Zr13Sc2Al2Ag2 (space group P21/m) was studied in ML-r2SCAN, where its G equals 41.1 GPa.
Within ML-r2SCAN, SrYCo$_{4}$P$_{4}$ (space group P4/mmm) is found to have a G of 74 GPa.
Within ML-r2SCAN, FeAu$_{6}$Si (space group P4/mmm) is found to have a G of 18.8 GPa.
YbCu$_{2}$O$_{4}$ (space group I4$_{1}$/a) was studied in ML-r2SCAN, where its G equals 69 GPa.
CuNi$_{4}$O$_{5}$ (space group P1) was studied in ML-r2SCAN+U, where its G equals 88 GPa.
ErCuGa4 (space group R32) was studied in ML-r2SCAN, where its G equals 43.5 GPa.
Within ML-r2SCAN, CrSnO$_{2}$ (space group R$\bar{3}$m) is found to have a G of 67 GPa.
Within ML-r2SCAN, FeCo$_{2}$Os$_{2}$PdRuPt (space group Cmcm) is found to have a G of 120 GPa.